crystal	space group	system	method	result
(001)-oriented HfCrAl4 surface	Pmma	-	ML-r2SCAN+rVV10	electron work function 4.19 eV
NbCoB	Cmcm	boron vacancy hopping, path: the easiest	ML-r2SCAN on a learned potential's paths	activation barrier for hopping 1.78 eV
orthorhombic OsAs2 (010)/proustite Ag3AsS3 (11-20) heterojunction	-	-	ML-r2SCAN+rVV10 with HSE06 band edges	valence band offset ΔEv (positive if lower in the substrate) -0.35 eV
SrCa3Cu2O6	Cm	-	ML-r²SCAN	shear modulus G 65 GPa